Rough figures, taken from calculations and perturbed at random.

The entry for Co with Mn in solid solution (400 K) records the approximate DFT (r2SCAN) segregation energy at the deepest site as -0.53 eV.
For Ru in hcp Co at 450 K, approximate DFT (r2SCAN) gives the segregation energy at the deepest site as about -0.13 eV.
Method: approximate DFT (r2SCAN); property: segregation energy at the deepest site; structure: Ta dissolved in Co (hcp) at 800 K; value: about -0.8 eV.
Within approximate DFT (r2SCAN), the segregation energy at the deepest site for Ni in Mo at 550 K comes to -1.8 eV.
In the case of Ti with Si in solid solution (400 K), the segregation energy at the deepest site from approximate DFT (r2SCAN) is about -0.04 eV.
Modelling F in Cu at 450 K with approximate DFT (r2SCAN), one finds that the segregation energy at the deepest site is about -1.25 eV.
According to approximate DFT (r2SCAN), the segregation energy at the deepest site for Pd with Tl in solid solution (400 K) equals about -0.7 eV.
The approximate DFT (r2SCAN) result for the segregation energy at the deepest site of Ta with Mn in solid solution (400 K) is about -0.7 eV.
Turning to Au with S in solid solution (600 K), the approximate DFT (r2SCAN) segregation energy at the deepest site amounts to -0.3 eV.
What does approximate DFT (r2SCAN) give for the segregation energy at the deepest site of Pd with Ba in solid solution (850 K)? about -1.80 eV.
Using approximate DFT (r2SCAN), we find that the segregation energy at the deepest site for Cu with vanadium in solid solution (450 K) is about -0.3 eV.
The entry for Ti with Pd in solid solution (600 K) records the approximate DFT (r2SCAN) segregation energy at the deepest site as about -0.07 eV.
We report the approximate DFT (r2SCAN) segregation energy at the deepest site for Mo with C in solid solution (500 K) as about -2.5 eV.
Applied to Ag with Hf in solid solution (800 K), approximate DFT (r2SCAN) gives the segregation energy at the deepest site as about 0.15 eV.
Note that the approximate DFT (r2SCAN) segregation energy at the deepest site for Al with Si in solid solution (650 K) is about -0.26 eV.
Approximate DFT (r2SCAN) puts the segregation energy at the deepest site for H dissolved in Co (hcp) at 550 K at -0.08 eV.
The table lists the approximate DFT (r2SCAN) segregation energy at the deepest site for Cu with Pt in solid solution (500 K) as about -0.33 eV.
